Throughout this document, values are a machine-learned model's estimates of what the named functional would produce, not calculations or measurements. Some random noise has been added.

For the Au(001)/In2O3(110) (bixbyite structure) boundary decorated with magnesium impurities at 1.1e15 cm⁻² (remark: not checked against measurements), the relaxed film-substrate work of separation at the surrogate DFT-r2SCAN level of theory is about 2.1 J m⁻².
Density functional theory with surrogate DFT-r2SCAN puts the relaxed interfacial work of separation for a layer of Pt(111) on a substrate of ZrO2(001) (baddeleyite structure) with 7.5 atoms/nm² of chromium sandwiched between them (remark: not checked against measurements) at about 1.44 J m⁻².
For the relaxed film-substrate work of separation of RuAl(110) bonded to Mo2C(111) (ζ-Fe2N type) with 8.8 atoms of carbon per square nanometre in between (remark: not checked against measurements), surrogate DFT-r2SCAN yields about 3.33 J m⁻².
In the case of the interface between Os(0001) and Ga2O3(100) (β-gallia structure) containing an amount of carbon equivalent to 3/4 ML (remark: this method failed a lab check: a work of adhesion's change between two substrates), the impurity-modified work of separation from surrogate r2SCAN+rVV10 is 0.8 J m⁻².
Using surrogate r2SCAN+rVV10, we find that the work of separation after relaxation for Au(111) in contact with CoSi(110) (FeSi type) across an interface containing 7.4 boron atoms per square nanometre (remark: this method has passed no lab check, and failed one on pairs that react) is about 2.0 J m⁻².
If you need the relaxed separation work for MoB2(10-14) (rhombohedral MoB2 type) coated with Au(001), with 2.9 atoms of nitrogen per square nanometre at the boundary (remark: not checked against measurements), surrogate DFT-r2SCAN gives 1.50 J m⁻².
The relaxed separation work for the Ti(0001)/TeO2(101) (paratellurite type) interface with 4.6 atoms of oxygen per square nanometre (remark: this method failed a lab check: a work of adhesion's change between two substrates), according to surrogate r2SCAN+rVV10, is about 5.35 J m⁻².
The short answer is that the surrogate DFT-r2SCAN relaxed film-substrate work of separation for a layer of Sb(0001) on a substrate of CoSi2(111) (fluorite type) with a sheet density of 9.1e14 chlorine atoms per cm² sandwiched between them (remark: not checked against measurements) is about 0.1 J m⁻².
The predicted relaxed work of adhesion for RuAl(110) on LaAlO3(10-14) (rhombohedral perovskite type) with nitrogen at 3/4 monolayer coverage where the two meet (remark: this method failed a lab check: a work of adhesion's change between two substrates), using surrogate r2SCAN+rVV10, is 1.4 J m⁻².
Property: relaxed work of separation; system: the Ag(001)/SnO2(110) (rutile type) boundary decorated with 1.2e15 carbon atoms per square centimetre (remark: this method failed a lab check: a work of adhesion's change between two substrates); surrogate r2SCAN+rVV10 value: 0.69 J m⁻².
Here the relaxed work of separation (impurity left on the energetically preferred surface) for a layer of Pt(111) on a substrate of InTaO4(-111) (wolframite type) with phosphorus at 0.80 monolayer coverage sandwiched between them (remark: this method failed a lab check: a work of adhesion's change between two substrates) is given by surrogate r2SCAN+rVV10 as 0.62 J m⁻².
The value we adopt for the surrogate DFT-r2SCAN interfacial work of separation of Mo(110) on VB(101) (CrB type) with sulfur at a dose of 8.1e14 cm^-2 trapped beneath the film (remark: not checked against measurements) is about 1.1 J m⁻².
Within the surrogate DFT-r2SCAN approximation, the relaxed interfacial work of separation for the CuPd(110)/YVO4(100) (zircon type) junction incorporating fluorine impurities at 1.0e15 cm⁻² (remark: not checked against measurements) takes the value 0.52 J m⁻².
